Values estimated by a neural network for real and hypothetical materials (not first-principles results)

[ML-DFT (r2SCAN)] tetragonal magnesium aluminum indium germanide (Mg4Al2InGe) (P4mm, no. 99): shear modulus G = 25 GPa
[ML-DFT (r2SCAN)] trigonal radium lanthanum niobium oxide (Ra3LaNb2O9) (P-3m1, no. 164): shear modulus G = 65 GPa
[ML-DFT (PBEsol)] cubic chromium thorium tungsten nitride (CrTh2WN6) (Fm-3m, no. 225): shear modulus G = 138 GPa
[ML-DFT (r2SCAN)] PbGe24Sb8 (P-3m1): shear modulus G = 28 GPa
[ML-r2SCAN+rVV10] trigonal intermetallic Tb2Lu3Mg19Zr3 (P-3m1, no. 164): shear modulus G = 29 GPa
[ML-r2SCAN+rVV10] rhombohedral Sr4NH5 (R-3m, no. 166): shear modulus G = 26 GPa
[ML-r2SCAN+rVV10] InGa2AlSe6 (C2/c): shear modulus G = 21 GPa
[ML-DFT (r2SCAN)] monoclinic intermetallic ScZrFeCo2 (C2/m, no. 12): shear modulus G = 48 GPa